Surrogate-model predictions

[surrogate r²SCAN+rVV10] Mo(100) deposited on Ca₂Ge(011) (remark: this method failed a lab check: work of separation): work per unit area to separate the interface into two free surfaces = 2.13 J/m2
[surrogate r²SCAN+rVV10] KPrS₂(101̄4) deposited on ZnSnAs₂(110): work per unit area to separate the interface into two free surfaces = 0.53 J/m2
[surrogate r²SCAN+rVV10] Im-3m Fe(100) on F-43m CdS(110) (remark: this method failed a lab check: work of separation): work per unit area to separate the interface into two free surfaces = 1.51 J/m2
[surrogate r²SCAN+rVV10] SrSe(100) deposited on cubic GeTe(110): work per unit area to separate the interface into two free surfaces = 0.38 J/m2